Surrogate-model predictions for real and hypothetical materials (not first-principles results).

[ML-r2SCAN+rVV10] orthorhombic Bi3Se3Tl (Pnnm): bulk modulus K = 28.5 GPa
[ML-r2SCAN] La2NiTe (R-3m): bulk modulus K = 53 GPa
[ML-r2SCAN+U] KCrO2F2 (P21/m): bulk modulus K = 31.6 GPa
[ML-r2SCAN+U+rVV10] orthorhombic CuO2Sr (Pnma): bulk modulus K = 106 GPa
[ML-r2SCAN] rhombohedral Al3Gd2Mn (R-3m): bulk modulus K = 78 GPa
[ML-r2SCAN] Li2GaAlSi4As8 (P-4): bulk modulus K = 65 GPa
[ML-r2SCAN] monoclinic Al10Co10Fe2Sn3Tc (C2): bulk modulus K = 146 GPa
[ML-r2SCAN] La2Au4Hf5 (Fmmm): bulk modulus K = 100 GPa
[ML-r2SCAN] Sr2InSnN (P4/mmm): bulk modulus K = 53 GPa
[ML-r2SCAN] orthorhombic Au8Pd6ReSc3Sn9 (Imm2): bulk modulus K = 116 GPa
[ML-r2SCAN] hexagonal B4GdOs (P-62m): bulk modulus K = 240 GPa
[ML-r2SCAN+rVV10] orthorhombic Na2Te2Zn (Ibam): bulk modulus K = 25.2 GPa